Output of a DFT surrogate for possibly hypothetical materials (not simulated directly):

* CaPdZn2 (Pnma): ML-r²SCAN SOC-corrected formation energy -0.53 eV/atom